- P$_4$Sn$_3$ (P$\bar{4}$3m), missing phosphorus atom (v$_{\mathrm{P}}$): ML-DD-RSH-CAM (remark: further charges may be stable) transition level ε(-/0) measured from the VBM 0.67 eV
- In0.3125Al0.6875As/AlAs0.5625Sb0.4375 on InP(110): ML-HSE06 with spin–orbit coupling (remark: this method failed a lab check) hole barrier from In$_{0.3125}$Al$_{0.6875}$As into AlAs$_{0.5625}$Sb$_{0.4375}$ -0.24 eV
- AuBCs$_2$S$_4$ (Pc): ML-DFT (r2SCAN) m$_e$* 1.75 m_0
- Al$_2$BaSn (Cmcm): ML-hybrid DFT (HSE06) estimated band gap E$_g$ 0.00 eV
- As$_2$CrKS$_2$Se$_5$ (I$\bar{4}$2m): ML-r2SCAN+rVV10 m$_e$* 1.13 m_0
- R-3c Al2O3(01-12) on I23 Bi12SiO20(110): ML-r2SCAN+rVV10 with HSE06 band edges hole barrier from Al$_2$O$_3$ into Bi$_{12}$SiO$_{20}$ -1.00 eV
- MoO$_{10}$Rb$_2$U$_2$ (Cm): ML-DFT (r2SCAN) m$_e$* 26.0 m_0
- HgSe$_3$Zn$_2$ (Cc), vanadium-on-mercury substitution: ML-hybrid DFT (HSE06) (remark: further charges may be stable) transition level ε(0/+) measured from the VBM 0.96 eV
- crystalline TaMoN2 on amorphous HfSiO4 with 4.5 O/nm² between them: ML-DFT (r2SCAN) (remark: a learned potential made the glass; this method failed a lab check) EWF 5.04 eV
- NaTaO3/KTaO3 on KTa0.5Nb0.5O3(001): an ML model of a dielectric-dependent hybrid with spin–orbit coupling (remark: this method failed a lab check) hole barrier from NaTaO$_3$ into KTaO$_3$ 0.02 eV
- Bi12SiO20 (I23), Sn on Bi's site: ML-r2SCAN with HSE06 band edges (remark: further charges may be stable) transition level ε(-/0) measured from the VBM 1.92 eV
- Ga2O3 (C2/m), interstitial H, in the growth that favours it most: ML-r2SCAN with HSE06 band edges (remark: further charges may be stable) formation energy ΔE$_f$ with the Fermi level at the center of the bandgap -0.03 eV
- PPt$_8$Sr$_2$ (Amm2), (1 1 3)-oriented surface: ML-DFT (r2SCAN) work function Φ 4.33 eV
- Ca$_2$HfN$_4$Zr (P4mm): ML-DFT (r2SCAN) m$_e$* 0.33 m_0
- CaMn$_3$P$_2$SeSr$_2$ (P4/nmm): ML-r2SCAN+rVV10 plasma frequency ω$_p$ 1.14 eV
- O$_{16}$PdPo$_7$ (P1): ML-hybrid DFT (HSE06) estimated band gap E$_g$ 2.23 eV
- amorphous Si54Mo35Ca11 oxynitride with 5% N: ML-r2SCAN+rVV10 (remark: a learned potential made the glass) density ρ 3.39 g/cm3
- CuGaNiYb (Pnma): ML-DFT (r2SCAN) estimated band gap E$_g$ 0.00 eV
- R-3m TlBiS2(10-14) on C2/c VS4(11-1): ML-r2SCAN+rVV10 (remark: this method failed a lab check) work of interfacial separation 0.35 J m⁻²
- Ti(Rh) alloy at 650 K: ML-DFT (r2SCAN) free energy change per solute atom on segregation from the bulk to grain boundaries -0.51 eV
- GaW$_8$Zr$_4$ (Pmm2): ML-DFT (r2SCAN) plasma frequency ω$_p$ 3.63 eV
- orthorhombic Ag$_2$GeO$_3$(001) covered by tetragonal IrO$_2$(100): ML-r2SCAN+rVV10 with HSE06 band edges (remark: this method failed a lab check) E$_c$ − E$_F$ at the interface 0.20 eV
- hexagonal KSnAs(10$\bar{1}$0) covered by hexagonal TaSi$_2$(10$\bar{1}$0): ML-r2SCAN+rVV10 with HSE06 band edges (remark: this method failed a lab check) E$_c$ − E$_F$ at the interface 0.77 eV
- Ga$_4$Pb$_3$SSe$_{15}$Tb$_6$ (P2$_1$/m): ML-r2SCAN+rVV10 ΔH$_f$ -1.46 eV per atom